Estimated by a model fitted to DFT

{"formula": "La₂TiO₅(100) covered by PrSF(001)", "xc": "ML-estimated r²SCAN+rVV10", "ideal work of separation (W_sep) [J m⁻²]": 1.31}
{"formula": "Nb₂O₅(001) covered by Co₂B(101)", "xc": "ML-estimated r²SCAN+rVV10", "remark": "this method failed a lab check: work of separation", "ideal work of separation (W_sep) [J m⁻²]": 1.36}